ML-DFT (r2SCAN) gives Ga1 In1 Mg2 Zn1 [P21/m, #11] an electrical resistivity at 300 K of 18 μΩ-cm.
ML-DFT (r2SCAN) predicts that Ru3 Tc2 Zn1(112) [P4/mmm, #123] has a r²SCAN adsorption energy of H of -0.8 eV.